# ML estimates for materials that may not exist (not simulated directly)

When the MgB2(0001)/Ba3V2O8(0001) contact is calculated with ML-r2SCAN+rVV10 with HSE06 band edges (remark: this method failed a lab check), the electron barrier is 3.11 eV.

We ran ML-r2SCAN+rVV10 on Cu3WSe5 (#2) and found that its energy of formation is -0.28 eV per atom.

We ran ML-r²SCAN on Zn2GeO3 (#14) and found that its hole mass is 1.74 m_e.

When N incorporated on the S sublattice in SrS (#225) (in the growth that favours it most) is calculated with ML-r2SCAN+rVV10 with HSE06 band edges (remark: further charges may be stable), the formation energy with Fermi level in mid gap is 1.43 eV.

When K2GeTe3 (C2/m) is calculated with ML-r²SCAN, the shear modulus is 5.2 GPa.

We ran ML-r2SCAN with HSE06 band edges on O-terminated diamond(001) contacted by V3Sn (remark: this method failed a lab check) and found that its electron barrier is 2.94 eV.

When the junction between Zn0.0625Cd0.9375S0.0625Te0.9375 and CdTe, pseudomorphic on CdTe(001) is calculated with ML-HSE06 + spin-orbit coupling (remark: this method failed a lab check), the electron barrier from the first layer into the second is 0.08 eV.

When Au2Ti6N5 (#166) is calculated with ML-r²SCAN, the shear modulus is 105 GPa.

When amorphous Si42Ba5Te53 is calculated with ML-r²SCAN (remark: a learned potential made the glass), the static dielectric constant is 12.0.

We ran ML-r²SCAN on a (001)-oriented surface of Pb2LaSbO6 (#12) (from the bulk band edges) and found that its ionization potential is 4.67 eV.

When Os(0001) on B2O3(01−11) (trigonal boria structure) is calculated with ML-r2SCAN+rVV10 (remark: this method failed a lab check), the work of separation is 0.54 J/m².

When Cs3KRu2O8 (P-3m1) is calculated with ML-r²SCAN, the electronic permittivity by r2SCAN is 3.09.

We ran ML-HSE06 on the (111) surface of BiInTe (C2/m) (from the bulk band edges) and found that its ionization potential is 4.96 eV.

We ran ML-r2SCAN with HSE06 band edges on GaAs(001) contacted by Hf5Ga3 (remark: this method failed a lab check) and found that its electron barrier is 0.55 eV.

We ran ML-r²SCAN on non-crystalline Na0.52C0.35N0.13 (2.530 g/cc) (remark: a learned potential made the glass) and found that its static dielectric constant is 11.5.

We ran ML-r2SCAN with HSE06 band edges on O on F's site in ZnPtF6 (R-3) (remark: further charges may be stable) and found that its transition level above valence band (0/-1) is 3.28 eV.

When Yb2Cd6TeO9 (#65) is calculated with ML-r²SCAN, the shear modulus is 43.1 GPa.

We ran ML-HSE06 on a (001)-oriented surface of Y3Tl5Se12 (#11) (from the bulk band edges) and found that its ionization potential is 5.40 eV.

We ran ML-RPBE on a (001)-oriented surface of ScYPt (#129) and found that its adsorption energy of OH by RPBE is -2.03 eV.

When ScRu3Ga2 (#65) is calculated with ML-PBEsol, the predicted band gap is 0.00 eV.

When the (111) surface of CuTaTe3 (P2/m) is calculated with ML-rev-vdW-DF2, the work function is 4.86 eV.

We ran ML-r²SCAN on non-crystalline W0.38Ge0.25Si0.31Se0.06 (remark: a learned potential made the glass) and found that its static dielectric constant is 18.2.

When Al39HfO40 (#8) is calculated with ML-HSE06, the predicted band gap is 0.47 eV.

When SrMo2Pb3Se10 (P-1) is calculated with ML-r2SCAN+rVV10, quasi-harmonic to first order, the mean linear thermal expansion at 300 K by r2SCAN is 17.0 10⁻⁶/K.

We ran ML-r2SCAN with HSE06 band edges on Mo3Ge on ZnO(000-1) (remark: this method failed a lab check) and found that its electron barrier is 0.05 eV.

We ran ML-r2SCAN+rVV10 on Sr2GeUS6 (#146) and found that its hole mass is 3.7 m_e.

When a two-layer SrHBr slab is calculated with ML-r2SCAN+rVV10 (remark: this method failed a lab check), the work of separation is 0.320 J/m².

We ran ML-r²SCAN on a (13-2)-oriented surface of Au5Al3 (#12) and found that its work function is 4.73 eV.

We ran ML-r2SCAN+rVV10 with HSE06 band edges on the CuAlO2(01−12) (delafossite structure)–Ta(110) interface and found that its electron barrier is 1.77 eV.

When CaAuZnAl2 (#107) is calculated with ML-r²SCAN, the plasma frequency is 6.23 eV.

When La in Mo at 650 K is calculated with ML-r²SCAN, the free energy of segregation to grain boundaries is -2.15 eV.

We ran ML-r²SCAN on a (001)-oriented surface of Li2RuO3 (#12) and found that its surface energy is 1.02 J/m².